Estimates for ideal, clean interfaces

## Nb<sub>3</sub>S<sub>4</sub>(10-10) on YGa<sub>2</sub>(10-11)
ML-estimated r2SCAN+rVV10 results
work of separation: 1.5 J m⁻²

## Ag(111) on LiCl(001) (rock salt structure)
ML-estimated r2SCAN+rVV10 results
remark: this method failed a lab check: a work of adhesion's change between two substrates
work of separation: 0.4 J m⁻²

## Cd(0001)/Si-ended W<sub>5</sub>Si<sub>3</sub>(110)
ML-estimated r2SCAN+rVV10 results
remark: this method has passed no lab check, and failed one on pairs that react
work of separation: 1.4 J m⁻²

## Ta<sub>5</sub>B<sub>6</sub>(010) on Mo(110)
ML-estimated r2SCAN+rVV10 results
work of separation: 6.3 J m⁻²

## ScS(100) on LaP(100)
ML-estimated r2SCAN+rVV10 results
remark: this method failed a lab check: work of separation
work of separation: 0.8 J m⁻²

## Ga<sub>2</sub>AsP(100) [zincblende (110)] on Na<sub>3</sub>OCl(110)
ML-estimated r2SCAN+rVV10 results
work of separation: 0.8 J m⁻²

## HfSe<sub>2</sub>(0001) on YCuS<sub>2</sub>(001)
ML-estimated r2SCAN+rVV10 results
work of separation: 0.3 J m⁻²

## P-6m2 WC(10-10) on P42/mnm ZnF2(100)
ML-estimated r2SCAN+rVV10 results
remark: this method failed a lab check: work of separation
work of separation: 0.5 J m⁻²